README: all listed values are machine-learned estimates of what the stated method would give and should not be cited as calculations or measurements. Some random noise has been added.

Evaluating the pair binding energy (energy of the isolated neutral defects minus that of the neutral pair) for the Nb_i defect next to Ni at a site normally held by Si in SiGe, ordered as zinc blende (the real alloy is random) with ML-HSE06 gives 2.4 eV.
According to ML-HSE06, the association energy (energy released on pairing, with all species neutral) for the S-on-As substitution next to interstitial Cu in InGaAs2 equals 0.3 eV.
The ML-r2SCAN bulk-to-interface segregation energy for an interface between IrSn2 and Si(110) containing interstitial Nb (remark: an idealized interface) is about -2.2 eV.
For the segregation energy (final minus initial energy as the dopant leaves the semiconductor interior for the best interface site) for the NiSi2/Ge(111) heterointerface hosting a single H interstitial (remark: an idealized interface), the ML-r2SCAN value is -0.36 eV.
In the case of C at an interstitial site with an interstitial Mn atom as its nearest neighbour in LaAlO3, the pair binding energy (energy of the isolated neutral defects minus that of the neutral pair) from ML-HSE06 is 4.2 eV.
Result for the Hf2Au/Ge(110) heterointerface hosting an extra B atom between lattice sites (remark: an idealized interface), ML-r2SCAN level, dopant segregation energy (positive if the dopant prefers the semiconductor interior to every interface site): -3.9 eV.
Turning to the Au(111)/TaSi2(11-21) (C40 structure) junction incorporating O at an areal density of 13.9 nm^-2 (remark: this method has passed no lab check, and failed one on pairs that react), the ML-r2SCAN+rVV10 relaxed interfacial work of separation amounts to about 0.8 J/m2.
System: the IrGe/Si(111) heterointerface hosting the In_Si substitutional defect (remark: an idealized interface); functional: ML-r2SCAN; segregation energy (dopant energy at the best interface site minus that inside the semiconductor): about -0.2 eV.
